Estimates, from a fitted model

# ML-estimated melting temperature T_m [K]; ML-estimated bulk modulus [GPa]; ML-estimated heat conductivity [W m⁻¹ K⁻¹]; ML-estimated volume per atom [Å³]
CeTe3Cl6 | 661 19.4 0.69 31.1
LaErCu2Sn2 | 1533 72 2.3 22.6
AlInSi2O7 | 1956 172 6.6 11.21
hafnium phosphide Hf3P4 | 2277 135 5.2 17.40
Hf-Cd compound HfCd2 | 1317 92 21 20.7
lithium palladium oxide Li2PdO3 | 1309 106 5.6 9.02
CaIBr (calcium bromide iodide) | 1024 15.0 1.4 36.8
KMg3 | 742 20.9 35 30.7
sodium scandium selenide Na2Sc8Se13 | 1678 55 2.2 23.6
cadmium silicide Cd2Si | 854 63 7.4 21.9
CsBr3Cl3 | 344 8.0 0.50 34.0
Sm-Ga compound Sm3Ga2 | 1347 56 2.5 26.9
Si2Au | 1078 113 16 17.73
Cd-Ba compound CdBa | 1004 21.9 23 37.2
Co-Pd compound Co3Pd | 1588 184 90 12.14
Rb3BiBr6 | 812 12.1 0.36 38.7
FeI3 | 619 12.8 1.1 35.6
TeBrCl | 466 14.5 0.76 31.5
Zr-Nb compound ZrNb2 | 2038 139 16 19.80
ZrNiGe | 1888 160 6.7 15.57
Eu2SnO5 | 2147 139 4.3 14.10
Mo0.0828Ta0.8372As | 2063 174 5.8 17.28
PrTl4 | 964 45.1 23 27.5
lutetium cobalt germanide LuCoGe (Pnma) | 1771 124 3.2 16.71
TlBr3 (thallium(III) bromide) | 427 12.7 0.43 33.8
V-Ti compound V3Ti | 1783 142 17 14.66
Gd-Pd compound GdPd2 | 1701 122 17 18.41
CsI3Mn2 | 894 12.7 0.8 38.5
Yb-Bi compound YbBi (Fm-3m) | 1568 56 7.2 31.0
Li4Tl6SO10 | 867 40.0 0.9 15.84
Ta-Pt compound Ta3Pt | 2622 259 9 17.12
PdGaSe | 1118 78 8 18.70